Compound & Symmetry & Case & Method & Remark & Result \\
\hline
Sn0.03125Ge0.96875/Ge interface, coherently strained to (001)-oriented Ge & - & - & ML-HSE06 + SOC & this method failed a lab check & electron barrier from the first layer into the second 0.04 eV \\
Cu2CdSnTe4(001) (I-42m)/BiInO3(100) (Pna2_1) junction & - & - & ML-r²SCAN+rVV10 & this method failed a lab check & work of separation 0.51 J/m² \\
amorphous In55Zn25W10Sn10 oxide & - & - & ML-r²SCAN+rVV10 & a learned potential made the glass & density 6.72 g/cm³ \\
C6 K1 Na5 O12 & P-1, no. 2 & - & ML-DFT (r2SCAN) & - & static dielectric constant 5.51 \\
Cl6 Na2 Rb1 U1 & R3, no. 146 & - & ML-r²SCAN+U & - & mean electron effective mass 8.9 m_e \\
InP0.625As0.375/In0.5Al0.3125Ga0.1875As interface, coherently strained to (001)-oriented InP & - & - & ML-HSE06 + SOC & this method failed a lab check & hole barrier from the first layer into the second -0.04 eV \\
In0.5625Ga0.4375As/In0.625Ga0.375As0.125P0.875 on InP(110) & - & - & ML-HSE06 + SOC & this method failed a lab check & hole barrier from the first layer into the second 0.30 eV \\
Te8P8SeO3 & P21 & - & ML-HSE06+D3 & without LO-TO splitting & highest zone-center phonon frequency 1035 cm-1 \\
La (lanthanum metal) & P6_3/mmc, no. 194 & isolated Ga solute atom & ML-DFT (r2SCAN) & - & heat of solution from its element -0.91 eV \\
Mg3Nb on amorphous HfSiO4 & - & - & ML-DFT (r2SCAN) & a learned potential made the glass & unrelaxed work of separation 1.34 J/m² \\
Ba3 La4 O9 & R3, no. 146 & - & ML-hybrid DFT (HSE06) & - & electronic permittivity 3.72 \\
amorphous Si45Al37Sr18 oxide & - & - & an ML model of a learned potential & - & density 2.86 g/cm³ \\
Ga26As37S37 glass & - & - & ML-r²SCAN+rVV10 & a learned potential made the glass & formation energy -0.33 eV/atom \\
AlAs/In0.25Al0.75As0.1875Sb0.8125 on InAs(001) & - & - & ML-HSE06 + SOC & this method failed a lab check & electron barrier from the first layer into the second 0.64 eV \\
Ba2Sn5Ge & Cm & - & ML-DFT (r2SCAN) & - & bulk modulus 36.6 GPa \\
O1 Sc6 & R-3, no. 148 & (0001) surface & ML-r²SCAN+rVV10 & - & surface energy 1.43 J/m2 \\
SiO2/HfO2 (amorphous, oxide dipole layer with Sc/Ho = 50/50) & - & - & ML-DFT (r2SCAN) & a learned potential made the glass; this method failed a lab check; the HfO2 is largely crystalline & threshold shift -0.239 V \\
As1 Ba1 Bi1 F4 Pb1 & P3m1, no. 156 & As_F & ML-hybrid DFT (HSE06) & further charges may be stable & transition level above valence band (0/-1) 0.62 eV \\
Cs1 Hg6 Nb1 P13 & P-3, no. 147 & - & ML-r²SCAN+rVV10 & - & formation energy -0.05 eV/atom \\
Mo5Ge3 & P63/mcm & (10-10) surface & ML-DFT (r2SCAN) & - & surface energy 1.85 J/m2 \\
amorphous As12Sb11Se57Ga20 & - & - & ML-hybrid DFT (HSE06) & a learned potential made the glass & estimated gap without tail states 2.10 eV \\
N4 Ni1 W1 Zr1 & Imma, no. 74 & (120) surface & ML-r²SCAN+rVV10 & - & surface energy 1.54 J/m2 \\
Zn4C6N12Se & I-43m & Al on Zn's site & ML-r²SCAN with HSE06 band edges & further charges may be stable & transition level above valence band (+1/0) 4.14 eV \\
Rh(111)/Sr-terminated SrVO3(001) & - & - & ML-r²SCAN+rVV10 & this method failed a lab check & work of separation 1.29 J/m² \\